A fitted model's guesses for known or invented materials (not calculations).

| formula | symmetry | method | result |
|---|---|---|---|
| F-43m BeSe(110) on P42/mnm SnO2(100) | - | ML-r2SCAN+rVV10 with HSE06 band edges | VBO (film relative to the substrate) 2.73 eV |
| Hf2Ir3Pd3 | Pmmm, orthorhombic | ML-r2SCAN | incompressibility 247 GPa |